Estimates for ideal, clean interfaces

| Formula | Functional | Work of separation [J/m²] |
|---|---|---|
| rhombohedral NiS(02-21)/tetragonal Ta2B(001) | ML-predicted r²SCAN+rVV10 | 4.19 |